Neural-network predictions for possibly hypothetical materials (not simulated directly)

Crystal, Theory, Remark, Work of separation W_sep [J m-2]
Pm-3m CoGa(110) on I4/mmm SnF4(001), ML-r2SCAN+rVV10, this method failed a lab check, 0.38